{"formula": "amorphous Zn–Ga–W–O (19.2 at.% Zn, 14.4 at.% Ga, 6.4 at.% W and 60 at.% O)", "xc": "ML-r2SCAN+rVV10", "remark": "a learned potential made the glass", "density [g/cm³]": 5.70}
{"formula": "amorphous Si76Sr24 oxide", "xc": "an ML model of a learned potential", "density [g/cm³]": 2.80}
{"formula": "C2ZrO6", "sg": "#136", "xc": "ML-r²SCAN", "electronic permittivity": 3.07}
{"formula": "trigonal SrMg2Sb2(10-11) with a face-centered cubic Pt(110) overlayer", "xc": "ML-r2SCAN+rVV10", "remark": "this method failed a lab check", "work of separation [J/m²]": 2.65}